Learned estimates of DFT results for real and hypothetical materials (not first-principles results):

triclinic C2 Fe1 O13 Sb3 Sn2 (P1) by ML-r2SCAN+U => bulk modulus 28.6 GPa
rhombohedral Cs1 Fe13 P3 Se23 (R3m) by ML-r2SCAN => bulk modulus 31.7 GPa
Sr2Ca2YV2BiO12 (P-1) by ML-r2SCAN => bulk modulus 90 GPa
Hf6Al2Ga4O21 (C2) by ML-r2SCAN => bulk modulus 212 GPa
Sc6AgTe2 (Pnma) by ML-r2SCAN => bulk modulus 71 GPa
tetragonal K1 Te4 Ti1 Y1 (P4/nmm) by ML-r2SCAN => bulk modulus 22.2 GPa
tetragonal Co4 Fe1 O5 (I4/m) by ML-r2SCAN+U => bulk modulus 191 GPa
tetragonal Ca1 Pd1 Pt1 Ta1 (P4mm) by ML-r2SCAN => bulk modulus 116 GPa
monoclinic Hf3 Sc1 Si4 (Pm) by ML-r2SCAN => bulk modulus 144 GPa
hexagonal Cd1 Mg2 S1 Se2 (P6₃mc) by ML-r2SCAN+rVV10 => bulk modulus 55 GPa
CaSm2Ru3Si9 (Cmmm) by ML-r2SCAN => bulk modulus 123 GPa
tetragonal Al5 Mg4 Zn1 (P4/mmm) by ML-r2SCAN => bulk modulus 63 GPa
tetragonal Cu1 Hf1 Nb1 (P4/nmm) by ML-r2SCAN => bulk modulus 147 GPa
hexagonal Ca1 N2 Ta1 (P6₃/mmc) by ML-r2SCAN => bulk modulus 216 GPa
monoclinic As7 Ba21 Bi2 Cl30 Fr3 (C2) by ML-r2SCAN+rVV10 => bulk modulus 25.5 GPa
orthorhombic Li13 Mg11 N12 (Pmm2) by ML-r2SCAN => bulk modulus 102 GPa